{"compound": "MgIn4As4S", "space_group": "R3m", "system": "In and Mg on each other's sites, charge: 0", "method": "ML-DFT (r2SCAN)", "formation energy of a close antisite pair [eV]": 0.1}
{"compound": "C2 Cr1 In2 Ir5", "space_group": "Pa-3", "system": "Cr–In antisite pair, charge: 0", "method": "ML-DFT (r2SCAN)", "formation energy of a close antisite pair [eV]": 1.2}